Estimated by a model fitted to DFT

[ML-estimated r2SCAN+rVV10] tetragonal MoB(001)/rhombohedral Ga3PO7(11-20) interface (remark: this method failed a lab check: work of separation): work of separation = 2.2 J/m²
[ML-estimated r2SCAN+rVV10] Aea2 Si2CN4(100) on P4/mbm KAlF4(001): work of separation = 0.2 J/m²